According to ML-HSE06 with spin–orbit coupling, the Ge0.3125Si0.6875–Ge0.71875Si0.28125 heterointerface (substrate: Si0.25Ge0.75(001)) (remark: this method failed a lab check) has a valence band discontinuity ΔEv (positive if higher in Si0.6875Ge0.3125) of -0.22 eV.
According to ML-HSE06 with spin–orbit coupling, the Al0.25Ga0.75As0.625Sb0.375–GaSb0.375As0.625 heterointerface (substrate: GaSb(001)) (remark: this method failed a lab check) has a valence band discontinuity ΔEv (positive if higher in Al0.25Ga0.75As0.625Sb0.375) of -0.11 eV.
According to ML-HSE06 with spin–orbit coupling, Zn0.0625Cd0.9375Te/In0.125Al0.8125Ga0.0625Sb on In0.25Al0.75Sb(001) (remark: this method failed a lab check) has a valence band discontinuity ΔEv (positive if higher in Zn0.0625Cd0.9375Te) of -0.33 eV.
At the ML-HSE06 with spin–orbit coupling level, Si/AlAs0.5625P0.4375 on Ge(110) (remark: this method failed a lab check) shows a valence band discontinuity ΔEv (positive if higher in Si) of 0.62 eV.
According to ML-HSE06 with spin–orbit coupling, the In0.3125Ga0.6875As0.1875Sb0.8125–Ga0.5In0.5As heterointerface (substrate: InP(001)) (remark: this method failed a lab check) has a valence band discontinuity ΔEv (positive if higher in In0.3125Ga0.6875As0.1875Sb0.8125) of 0.81 eV.
According to ML-HSE06 with spin–orbit coupling, the Cd0.4375Zn0.5625Se–Zn0.1875Mg0.8125Se0.75Te0.25 heterointerface (substrate: GaP(001)) (remark: this method failed a lab check) has a valence band discontinuity ΔEv (positive if higher in Zn0.5625Cd0.4375Se) of 0.01 eV.
At the ML-HSE06 with spin–orbit coupling level, the Sn0.09375Si0.90625–Ge0.28125Si0.71875 heterointerface (substrate: Si0.6875Ge0.3125(001)) (remark: this method failed a lab check) shows a valence band discontinuity ΔEv (positive if higher in Si0.90625Sn0.09375) of 0.08 eV.
At the ML-HSE06 with spin–orbit coupling level, Si0.5Ge0.5/AlAs0.75Sb0.25 on GaAs(110) (remark: this method failed a lab check) shows a valence band discontinuity ΔEv (positive if higher in Si0.5Ge0.5) of 0.34 eV.
According to ML-HSE06 with spin–orbit coupling, the Ge–In0.1875Al0.1875Ga0.625As0.4375P0.5625 heterointerface (substrate: ZnSe(110)) (remark: this method failed a lab check) has a valence band discontinuity ΔEv (positive if higher in Ge) of 0.94 eV.
At the ML-HSE06 with spin–orbit coupling level, the GaSb0.75As0.25–In0.3125Al0.6875As0.75Sb0.25 heterointerface (substrate: In0.5625Al0.4375As(001)) (remark: this method failed a lab check) shows a valence band discontinuity ΔEv (positive if higher in GaAs0.25Sb0.75) of 0.67 eV.
According to ML-HSE06 with spin–orbit coupling, the Al0.0625Ga0.9375As0.5Sb0.5–Al0.8125In0.1875Sb heterointerface (substrate: AlAs(001)) (remark: this method failed a lab check) has a valence band discontinuity ΔEv (positive if higher in Al0.0625Ga0.9375As0.5Sb0.5) of -0.23 eV.
According to ML-HSE06 with spin–orbit coupling, the GaAs–In0.25Al0.4375Ga0.3125As heterointerface (substrate: AlAs0.4375P0.5625(110)) (remark: this method failed a lab check) has a valence band discontinuity ΔEv (positive if higher in GaAs) of 0.12 eV.
At the ML-HSE06 with spin–orbit coupling level, the In0.375Ga0.625As0.8125Sb0.1875–InP heterointerface (substrate: InP(001)) (remark: this method failed a lab check) shows a valence band discontinuity ΔEv (positive if higher in In0.375Ga0.625As0.8125Sb0.1875) of 0.66 eV.
According to ML-HSE06 with spin–orbit coupling, the GaSb–Zn0.5Mg0.5S0.875Se0.125 heterointerface (substrate: In0.75Al0.25As(001)) (remark: this method failed a lab check) has a valence band discontinuity ΔEv (positive if higher in GaSb) of 2.17 eV.
According to ML-HSE06 with spin–orbit coupling, the Cd0.8125Zn0.1875Se–Cd0.0625Mg0.9375S0.6875Se0.3125 heterointerface (substrate: InP(001)) (remark: this method failed a lab check) has a valence band discontinuity ΔEv (positive if higher in Zn0.1875Cd0.8125Se) of 1.04 eV.
At the ML-HSE06 with spin–orbit coupling level, MgS0.3125Te0.6875/In0.6875Ga0.3125P0.6875Sb0.3125 on GaSb(001) (remark: this method failed a lab check) shows a valence band discontinuity ΔEv (positive if higher in MgS0.3125Te0.6875) of -0.99 eV.
According to ML-HSE06 with spin–orbit coupling, the GaSb0.3125As0.6875–Al0.875Ga0.125As0.9375P0.0625 heterointerface (substrate: In0.9375Ga0.0625P(110)) (remark: this method failed a lab check) has a valence band discontinuity ΔEv (positive if higher in GaAs0.6875Sb0.3125) of 0.72 eV.
At the ML-HSE06 with spin–orbit coupling level, In0.5625Ga0.4375As0.8125Sb0.1875/Al0.625Ga0.375Sb on InAs0.9375Sb0.0625(001) (remark: this method failed a lab check) shows a valence band discontinuity ΔEv (positive if higher in In0.5625Ga0.4375As0.8125Sb0.1875) of -0.06 eV.
At the ML-HSE06 with spin–orbit coupling level, the In0.25Al0.75P0.4375Sb0.5625–In0.5625Ga0.4375As0.8125P0.1875 heterointerface (substrate: In0.625Ga0.375As(110)) (remark: this method failed a lab check) shows a valence band discontinuity ΔEv (positive if higher in In0.25Al0.75P0.4375Sb0.5625) of 0.09 eV.
According to ML-HSE06 with spin–orbit coupling, the In0.1875Al0.125Ga0.6875As0.9375P0.0625–GaP0.4375As0.5625 heterointerface (substrate: GaAs(110)) (remark: this method failed a lab check) has a valence band discontinuity ΔEv (positive if higher in In0.1875Al0.125Ga0.6875As0.9375P0.0625) of 0.14 eV.
According to ML-HSE06 with spin–orbit coupling, the Ge0.09375Si0.90625–Si0.28125Ge0.59375Sn0.125 heterointerface (substrate: Si(001)) (remark: this method failed a lab check) has a valence band discontinuity ΔEv (positive if higher in Si0.90625Ge0.09375) of -0.95 eV.
According to ML-HSE06 with spin–orbit coupling, the Ga0.5625In0.4375P–Ge heterointerface (substrate: Si(001)) (remark: this method failed a lab check) has a valence band discontinuity ΔEv (positive if higher in In0.4375Ga0.5625P) of -1.02 eV.
According to ML-HSE06 with spin–orbit coupling, the Al0.125Ga0.875As0.5625Sb0.4375–Ge heterointerface (substrate: Ge(110)) (remark: this method failed a lab check) has a valence band discontinuity ΔEv (positive if higher in Al0.125Ga0.875As0.5625Sb0.4375) of -0.06 eV.
According to ML-HSE06 with spin–orbit coupling, the GaAs–Ga0.25Al0.75As heterointerface (substrate: GaP(001)) (remark: this method failed a lab check) has a valence band discontinuity ΔEv (positive if higher in GaAs) of 0.47 eV.